Machine-learning estimates for real and hypothetical materials (not first-principles results):

Cu6 Ge1 Sn1 (No. 187)
functional: ML-GGA-PBEsol
resistivity at 300 K: 7 μΩ cm

Ag2 Mg1 O4 Sn1 (No. 82), Ag–Mg exchange defect, charge: 0
functional: ML-r²SCAN
energy to exchange two nearby atoms: 0.9 eV

LaTm3S6 (P21/m)
functional: ML-HSE06
electronic permittivity: 6.0

Os(0001)/CaO(110) interface
functional: ML-r2SCAN+rVV10 with HSE06 band edges
electron barrier: 2.3 eV

Cu5 Pd5 Y2 (No. 47)
functional: ML-r²SCAN
plasma frequency: 4.5 eV

BaHf0.75Ti0.25O3/YScO3 on KTaO3(001)
functional: an ML model of a dielectric-dependent hybrid + SOC
remark: this method failed a lab check
electron barrier from the first layer into the second: 2.3 eV

Al15 O48 Ru1 Y16 (No. 2)
functional: ML-r²SCAN
mean electron mass: 19 electron masses

Mo1 O4 Sr1 (No. 14)
functional: ML-r²SCAN
remark: without LO-TO splitting
top optical phonon: 926 cm⁻¹

Cs3Ta3O6(BO3)2 (P-62m)
functional: ML-r²SCAN
mean electron mass: 0.6 electron masses

Cu1 Ga1 Pt1 (No. 194)
functional: ML-r²SCAN
estimated band gap: 0.0 eV

Mg2TePo (C2/m), (001) surface
functional: ML-r2SCAN+rVV10
ionization potential: 5.3 eV

As1 Ga2 Sb1 (No. 122), Si(As)
functional: ML-HSE06
remark: further charges may be stable
transition level above valence band (0/-1): 0.0 eV